Estimated by a model fitted to DFT

I4/m Zr5Te4(100) on Fd-3m LaRh2(110); estimated r2SCAN+rVV10; work of separation: 1.9 J m-2
SrIn₂P₂(0001)/K₂Se(111) junction; estimated r2SCAN+rVV10; work of separation: 0.4 J m-2